* Rb2CuVO4 [F-43m], Rb interstitial, in the growth that favours it most: ML-r2SCAN with HSE06 band edges (remark: further charges may be stable) formation energy with Fermi level in mid gap 2.05 eV
* ML PdSe2/In(001) interface: ML-r2SCAN+rVV10 unrelaxed work of separation 0.68 J/m²